Estimated by a model fitted to DFT

| Compound | Case | Method | Complex binding energy, Ca_Al(+1) + Fe_Al(0) → Ca_Al–Fe_Al(+1) [eV] |
|---|---|---|---|
| wurtzite AlN | first-neighbour pair formed by one Fe atom in place of a host Al atom and Ca on the Al sublattice | ML-estimated HSE06 | 0.44 |